Estimated by a model fitted to DFT

formula, case, functional, migration barrier [eV]
monoclinic HfO2, "I_i, q = +1", surrogate HSE06, 1.91